Estimates for ideal, clean interfaces

compound & method & remark & work per unit area to separate the interface into two free surfaces [J/m²] \\
\hline
PdSb2 (111)/Ir (111) interface & estimated r²SCAN+rVV10 & - & 2.97 \\
LaZn5 (0001)/Ru (0001) interface & estimated r²SCAN+rVV10 & - & 4.09 \\
FeNi (101)/Si (111) interface & estimated r²SCAN+rVV10 & this method failed a lab check: work of separation & 3.26 \\
Rh2P (110)/Sr2Ru3O10 (100) interface & estimated r²SCAN+rVV10 & - & 1.42 \\